Machine-learning estimates (not first-principles results):

When a CdTe/In$_{0.25}$Al$_{0.75}$As$_{0.125}$Sb$_{0.875}$ heterostructure, pseudomorphic on CdS(110) is calculated with ML-HSE06 + SOC (remark: this method failed a lab check), the E$_v$(CdTe) - E$_v$(In$_{0.25}$Al$_{0.75}$As$_{0.125}$Sb$_{0.875}$) is -0.31 eV.
We ran ML-r2SCAN+U on a neutral vacancy on the Ga sublattice (V$_{\mathrm{Ga}}$) in FeInGaF$_6$ (C2) (Ga-rich) and found that its E$_f$ is 3.68 eV.
When the (20-1) surface of Mn3RhN4 (C2/m) is calculated with ML-r2SCAN+rVV10, the E$_{surf}$ is 1.32 J/m².
When BeW$_2$O$_7$ (P2$_1$/m) is calculated with ML-r2SCANh, the ε$_s$ is 20.7.
When MgGaB$_6$(201) (Cmce) (from the bulk band edges) is calculated with ML-r²SCAN, the ionization potential (IP) is 5.00 eV.
When C15H15NO3 (P21) is calculated with ML-r2SCAN+rVV10, the average electron effective mass is 7.5 m_e.
We ran an ML model of the study of adsorption in HSE06 (starting from r2SCAN's structures) on Ti$_{16}$Mn$_3$Ni$_9$Mo$_4$(211) (Im$\bar{3}$m) and found that its E$_{ad}$ of H using HSE06 is -1.14 eV.
When RbMgBe$_3$F$_9$ (P$\bar{6}$c2) is calculated with ML-r²SCAN, the average electron effective mass is 0.62 m_e.
We ran ML-r2SCAN+rVV10 on MgCd$_2$Cl$_6$ (Ccc2) and found that its bulk modulus B is 27.3 GPa.
We ran ML-r²SCAN on V$_2$RuIr$_2$Ge$_2$(11$\bar{2}$0) (R3m) and found that its E$_{surf}$ is 2.14 J/m².
When GaIr8Al7 (Pm-3m) is calculated with ML-r²SCAN, the bulk modulus B is 257 GPa.
When a Hg$_{0.125}$Mg$_{0.875}$Se/Hg$_{0.25}$Mg$_{0.75}$Se heterostructure, pseudomorphic on GaSb(110) is calculated with ML-HSE06 + SOC (remark: this method failed a lab check), the E$_c$(Hg$_{0.25}$Mg$_{0.75}$Se) - E$_c$(Hg$_{0.125}$Mg$_{0.875}$Se) is -0.29 eV.
We ran ML-r2SCAN+rVV10 with HSE06 band edges on the interface between Ta(110) and fluorite-structured SrF$_2$(110) and found that its barrier height Φ$_{Bn}$ is 2.50 eV.
We ran ML-HSE on ordered ScAl$_{0.5}$In$_{1.5}$F$_6$ (P$\bar{1}$) and found that its ε$_∞$ is 3.00.
When the (111) surface of KNa2P (Fm-3m) is calculated with ML-r2SCAN+rVV10, the ionization potential (IP) is 1.98 eV.
We ran ML-G0W0 with spin-orbit coupling on Li$_4$Cl$_2$O$_9$ (P$\bar{3}$c1) and found that its estimated E$_{gap}$ is 9.24 eV.
When an orthorhombic InPO$_4$(011)/cubic HfO$_2$(110) heterostructure is calculated with ML-r2SCAN+rVV10 with HSE06 band edges, the E$_v$(InPO$_4$) - E$_v$(HfO$_2$) is -0.64 eV.
We ran ML-r2SCAN+rVV10 with HSE06 band edges on a cubic BP(110)/monoclinic MgWO$_4$(010) heterostructure and found that its E$_v$(BP) - E$_v$(MgWO$_4$) is 3.04 eV.
We ran an ML model of a dielectric-dependent hybrid + SOC on a Ba$_{0.5}$Pb$_{0.5}$SnO$_3$/K$_{0.5}$Na$_{0.5}$SbO$_3$ heterostructure, pseudomorphic on KNbO$_3$(001) (remark: this method failed a lab check) and found that its E$_c$(K$_{0.5}$Na$_{0.5}$SbO$_3$) - E$_c$(Ba$_{0.5}$Pb$_{0.5}$SnO$_3$) is -1.89 eV.
When Cu6MnO7 (R-3) is calculated with ML-HSE, the ε$_∞$ is 5.93.
When SnZrO$_4$(100) (I4$_1$md) is calculated with ML-r²SCAN, the E$_{surf}$ is 1.23 J/m².
When Mg$_2$Pd$_8$As(501) (Immm) is calculated with ML-r²SCAN, the work function Φ is 4.59 eV.
When Al0.4375Ga0.5625As/ZnS0.75Te0.25 on GaAs(001) is calculated with ML-HSE06 + SOC (remark: this method failed a lab check), the E$_c$(ZnS$_{0.75}$Te$_{0.25}$) - E$_c$(Al$_{0.4375}$Ga$_{0.5625}$As) is -0.27 eV.
When Ga$_2$GeSe (I$\bar{4}$2d) (temperature: 300) is calculated with ML-r²SCAN, the isotopically pure average lattice thermal conductivity at 300 K (r2SCAN, BTE) is 10.0 W/m·K.